## Gd3Ga5O12 (110) (Ia-3d)/Ca2GeO4 (101) (Pnma) heterojunction
ML-r2SCAN+rVV10 with HSE06 band edges results
remark: 4f levels left out
valence band lineup (Gd3Ga5O12 measured from Ca2GeO4): 0.07 eV

## SiO2 (100) (I-42d)/NdAlO3 (11-20) (R-3c) heterojunction
ML-r2SCAN+rVV10 with HSE06 band edges results
remark: 4f levels left out
valence band lineup (SiO2 measured from NdAlO3): -1.75 eV

## Lu2Ti2O7 (110) (Fd-3m)/Ca2Sn (001) (Pnma) heterojunction
ML-r2SCAN+rVV10 with HSE06 band edges results
valence band lineup (Lu2Ti2O7 measured from Ca2Sn): -4.25 eV

## Ge2ON2 (100) (Cmc2_1)/BN (0001) (P6_3/mmc) heterojunction
ML-r2SCAN+rVV10 with HSE06 band edges results
valence band lineup (Ge2ON2 measured from BN): -2.41 eV

## CaB2O4 (001) (Pbcn)/DyNiSb (110) (F-43m) heterojunction
ML-r2SCAN+rVV10 with HSE06 band edges results
remark: 4f levels left out
valence band lineup (CaB2O4 measured from DyNiSb): -4.72 eV

## GaP (110) (F-43m)/Se (10-10) (P3_121) heterojunction
ML-r2SCAN+rVV10 with HSE06 band edges results
valence band lineup (GaP measured from Se): -0.12 eV

## Li2S (111) (Fm-3m)/Ga2O3 (100) (C2/m) heterojunction
ML-r2SCAN+rVV10 with HSE06 band edges results
valence band lineup (Li2S measured from Ga2O3): 2.07 eV

## SrSi6N8 (100) (Imm2)/CaTiO3 (001) (Pnma) heterojunction
ML-r2SCAN+rVV10 with HSE06 band edges results
valence band lineup (SrSi6N8 measured from CaTiO3): 1.77 eV

## R-3 BaSnF6(01-12) on I-42m Zr3GeO8(001)
ML-r2SCAN+rVV10 with HSE06 band edges results
valence band lineup (BaSnF6 measured from Zr3GeO8): -2.54 eV

## Y2MoO6 (100) (C2/c)/RbF (100) (Fm-3m) heterojunction
ML-r2SCAN+rVV10 with HSE06 band edges results
valence band lineup (Y2MoO6 measured from RbF): 3.14 eV

## SrMg2As2 (0001) (P-3m1)/Hg3O4 (100) (Pbam) heterojunction
ML-r2SCAN+rVV10 with HSE06 band edges results
valence band lineup (SrMg2As2 measured from Hg3O4): 0.96 eV

## Fm-3m LiH(100) on P42/mnm MgF2(101)
ML-r2SCAN+rVV10 with HSE06 band edges results
valence band lineup (LiH measured from MgF2): 4.92 eV

## Bi2OS2 (001) (P4/nmm)/AgCu2PS4 (110) (Pmn2_1) heterojunction
ML-r2SCAN+rVV10 with HSE06 band edges results
valence band lineup (Bi2OS2 measured from AgCu2PS4): -0.16 eV

## ZnSe (110) (F-43m)/TaOBr3 (001) (C2/m) heterojunction
ML-r2SCAN+rVV10 with HSE06 band edges results
valence band lineup (ZnSe measured from TaOBr3): 1.33 eV

## RbI (100) (Fm-3m)/GeO2 (100) (P4_2/mnm) heterojunction
ML-r2SCAN+rVV10 with HSE06 band edges results
valence band lineup (RbI measured from GeO2): 2.56 eV

## F-43m ZnTe(110) on R-3m BaTiF6(11-20)
ML-r2SCAN+rVV10 with HSE06 band edges results
valence band lineup (ZnTe measured from BaTiF6): 5.55 eV

## BPO4 (100) (I-4)/PbSe (100) (Fm-3m) heterojunction
ML-r2SCAN+rVV10 with HSE06 band edges results
valence band lineup (BPO4 measured from PbSe): -7.11 eV

## P-3m1 MgO2H2(0001) on R3m InGaZnO4(11-20)
ML-r2SCAN+rVV10 with HSE06 band edges results
valence band lineup (MgO2H2 measured from InGaZnO4): -0.87 eV

## F-43m YNiBi(110) on I4/mmm Ba2ZrS4(001)
ML-r2SCAN+rVV10 with HSE06 band edges results
valence band lineup (YNiBi measured from Ba2ZrS4): 2.16 eV

## InGaSb2 (001) (P-4m2) [zincblende (100)]/CoSb3 (110) (Im-3) heterojunction
ML-r2SCAN+rVV10 with HSE06 band edges results
valence band lineup (InGaSb2 measured from CoSb3): 0.11 eV

## AuBr (001) (P4_2/ncm)/ZnS (0001)A (P6_3mc) heterojunction, fit 2
ML-r2SCAN+rVV10 with HSE06 band edges results
valence band lineup (AuBr measured from ZnS): 1.19 eV

## P63mc BeO(10-10) on I4/mmm Sm2O2Te(103)
ML-r2SCAN+rVV10 with HSE06 band edges results
remark: 4f levels left out
valence band lineup (BeO measured from Sm2O2Te): -3.68 eV

## CaH2 (001) (Pnma)/MoO3 (100) (Pnma) heterojunction
ML-r2SCAN+rVV10 with HSE06 band edges results
valence band lineup (CaH2 measured from MoO3): 2.22 eV

## F-43m BN(110) on F-43m YPtSb(110), fit 3
ML-r2SCAN+rVV10 with HSE06 band edges results
valence band lineup (BN measured from YPtSb): -3.40 eV